According to ML-r2SCAN+rVV10, amorphous Hf59Al24La10Fe7 oxide (remark: a learned potential made the glass) has a Young's modulus of 135 GPa. According to ML-r2SCAN+rVV10, glassy tellurium-sulfur (82 at.% Te and 18 at.% S) (remark: a learned potential made the glass) has a Young's modulus of 18.4 GPa. At the ML-r2SCAN+rVV10 level, glassy Hf16.1Zr8.8La5.3Al4.9O65 (remark: a learned potential made the glass) shows a Young's modulus of 131 GPa. According to ML-r2SCAN+rVV10, glassy tantalum-gallium-selenium (46 at.% Ta, 28 at.% Ga and 26 at.% Se) (remark: a learned potential made the glass) has a Young's modulus of 96 GPa. According to ML-r2SCAN+rVV10, glassy Ge12.8Zn7.9W7.6Ga6.2O65.5 (remark: a learned potential made the glass) has a Young's modulus of 55 GPa. At the ML-r2SCAN+rVV10 level, glassy silver-arsenic-selenium (34 at.% Ag, 29 at.% As and 37 at.% Se) (remark: a learned potential made the glass) shows a Young's modulus of 33.0 GPa. According to ML-r2SCAN+rVV10, glassy Si0.902C0.098:H (18 at.% H, density 1.908 g/cm³) (remark: a learned potential made the glass) has a Young's modulus of 75 GPa. According to ML-r2SCAN+rVV10, glassy Al27.7P8.8O63.5 (remark: a learned potential made the glass) has a Young's modulus of 115 GPa.